Machine-learning estimates, not calculations

Q: What does surrogate r²SCAN+rVV10 give for Na2Te(110)/NaMgAs(001)?
A: The work of separation is 0.3 J/m².

Task: estimate the surrogate r²SCAN+rVV10 result for HfIr3(100)/Ca2PI(10-14) (remark: this method failed a lab check: work of separation).
Answer: work of separation 2.2 J/m²